Crystal; Method; Predicted energy gap of the second layer [eV]
HgZnSe (Hg content 56.25%)/HgMgSe (Hg content 18.75%) interface, coherently strained to (001)-oriented ZnTe; ML-HSE06 with spin–orbit coupling; 2.33
InGaSb (In content 25%)/AlGaSb (Al content 68.75%) interface, coherently strained to (110)-oriented InP₀.₇₅Sb₀.₂₅; ML-HSE06 with spin–orbit coupling; 1.17
InSb/InAs interface, coherently strained to (001)-oriented InP; ML-HSE06 with spin–orbit coupling; 0.349
In0.875Ga0.125As/In0.9375Al0.0625As0.5P0.5 on In0.625Al0.375As(001); ML-HSE06 with spin–orbit coupling; 0.95
Si0.59375Ge0.28125Sn0.125/Si0.3125Ge0.6875 on Si(001); ML-HSE06 with spin–orbit coupling; 0.64
InGaAs (In content 43.75%)/Al₀.₇₅Ga₀.₂₅As₀.₅₆₂₅Sb₀.₄₃₇₅ interface, coherently strained to (001)-oriented GaSb; ML-HSE06 with spin–orbit coupling; 1.16
AlGaAs (Al content 12.5%)/In₀.₅Al₀.₁₂₅Ga₀.₃₇₅Sb interface, coherently strained to (001)-oriented InP; ML-HSE06 with spin–orbit coupling; 0.427
AlGaN (Al content 50%)/InAlN (In content 25%) interface, coherently strained to (0001)-oriented Al₀.₁₈₇₅Ga₀.₈₁₂₅N; ML-HSE06 with spin–orbit coupling; 3.47
Al₀.₆₈₇₅Ga₀.₃₁₂₅P₀.₈₇₅Sb₀.₁₂₅/AlGaP (Al content 68.75%) interface, coherently strained to (001)-oriented GaAs; ML-HSE06 with spin–orbit coupling; 1.82
CdSSe (Se content 56.25%)/InAlSb (In content 18.75%) interface, coherently strained to (001)-oriented In₀.₃₁₂₅Al₀.₆₈₇₅Sb; ML-HSE06 with spin–orbit coupling; 1.44
Al₀.₆₂₅Ga₀.₃₇₅As₀.₂₅Sb₀.₇₅/InGaAs (In content 56.25%) interface, coherently strained to (001)-oriented InP; ML-HSE06 with spin–orbit coupling; 0.597
GaAs/In₀.₂₅Al₀.₇₅As₀.₂₅P₀.₇₅ interface, coherently strained to (001)-oriented In₀.₄₃₇₅Al₀.₅₆₂₅P; ML-HSE06 with spin–orbit coupling; 2.06
InGaAs (In content 87.5%)/In₀.₃₇₅Al₀.₅Ga₀.₁₂₅P interface, coherently strained to (001)-oriented GaAs; ML-HSE06 with spin–orbit coupling; 2.11
AlGaAs (Al content 25%)/InGaAs (In content 62.5%) interface, coherently strained to (110)-oriented InAs₀.₁₂₅P₀.₈₇₅; ML-HSE06 with spin–orbit coupling; 0.522
AlAsSb (Sb content 43.75%)/In₀.₁₈₇₅Al₀.₀₆₂₅Ga₀.₇₅As₀.₃₇₅Sb₀.₆₂₅ interface, coherently strained to (001)-oriented InP; ML-HSE06 with spin–orbit coupling; 0.587
AlAs0.625Sb0.375/Al0.5Ga0.5As0.375Sb0.625 on In0.36Ga0.64As(001); ML-HSE06 with spin–orbit coupling; 1.24
In₀.₅Ga₀.₅As₀.₀₆₂₅Sb₀.₉₃₇₅/In₀.₁₈₇₅Al₀.₃₇₅Ga₀.₄₃₇₅Sb interface, coherently strained to (001)-oriented InAs; ML-HSE06 with spin–orbit coupling; 0.97
In0.625Al0.375As/AlAs0.75Sb0.25 on InP(001); ML-HSE06 with spin–orbit coupling; 1.51
GaAs0.6875Sb0.3125/Hg0.3125Zn0.6875Se on GaAs(001); ML-HSE06 with spin–orbit coupling; 1.29
In₀.₆₂₅Al₀.₂₅Ga₀.₁₂₅As/InAsP (P content 75%) interface, coherently strained to (001)-oriented Al₀.₅Ga₀.₅As₀.₂₅Sb₀.₇₅; ML-HSE06 with spin–orbit coupling; 0.95
Si0.375Ge0.625/Si0.96875Ge0.03125 on Si0.5Ge0.5(001); ML-HSE06 with spin–orbit coupling; 0.79
In0.5625Al0.4375As/In0.875Al0.125P on GaAs(001); ML-HSE06 with spin–orbit coupling; 1.71
AlGaSb (Al content 31.25%)/GaSb interface, coherently strained to (001)-oriented InP; ML-HSE06 with spin–orbit coupling; 0.67
InGaAs (In content 18.75%)/AlAsP (P content 6.25%) interface, coherently strained to (001)-oriented GaP; ML-HSE06 with spin–orbit coupling; 1.61
In0.9375Al0.0625As/In0.25Al0.1875Ga0.5625As on In0.75Al0.25As(110); ML-HSE06 with spin–orbit coupling; 0.587
HgMgSe (Hg content 12.5%)/Cd₀.₈₇₅Mg₀.₁₂₅S₀.₃₁₂₅Se₀.₆₈₇₅ interface, coherently strained to (001)-oriented InP; ML-HSE06 with spin–orbit coupling; 1.74
AlAs/InAlP (In content 68.75%) interface, coherently strained to (001)-oriented GaAs₀.₈₇₅Sb₀.₁₂₅; ML-HSE06 with spin–orbit coupling; 2.15
In₀.₁₂₅Al₀.₈₇₅As₀.₆₂₅Sb₀.₃₇₅/Al₀.₂₅Ga₀.₇₅As₀.₅₆₂₅Sb₀.₄₃₇₅ interface, coherently strained to (001)-oriented InP; ML-HSE06 with spin–orbit coupling; 1.03
Si0.5Ge0.5/Zn0.4375Cd0.1875Mg0.375S on Si(110); ML-HSE06 with spin–orbit coupling; 3.03
In₀.₃₁₂₅Ga₀.₆₈₇₅As₀.₁₈₇₅Sb₀.₈₁₂₅/AlAsSb (Sb content 81.25%) interface, coherently strained to (001)-oriented GaAs; ML-HSE06 with spin–orbit coupling; 0.84
AlGaAs (Al content 50%)/InAlAs (In content 31.25%) interface, coherently strained to (110)-oriented GaSb; ML-HSE06 with spin–orbit coupling; 0.93
Al₀.₁₂₅Ga₀.₈₇₅As₀.₃₇₅Sb₀.₆₂₅/MgS₀.₁₂₅Se₀.₇₅Te₀.₁₂₅ interface, coherently strained to (001)-oriented AlAs₀.₃₇₅Sb₀.₆₂₅; ML-HSE06 with spin–orbit coupling; 3.12